Compound, Functional, Remark, Result
β-Al0.75In0.25GaO3/β-Al0.5In0.5GaO3 heterostructure on β-In0.25Ga1.75O3(001), an ML model of a dielectric-dependent hybrid+SOC, this method failed a lab check, conduction band offset of β-Al0.5In0.5GaO3 with respect to β-Al0.75In0.25GaO3 -0.4 eV
In9Ge25S66 glass, ML-DFT (r2SCAN), a learned potential made the glass, static relative permittivity ε_r 8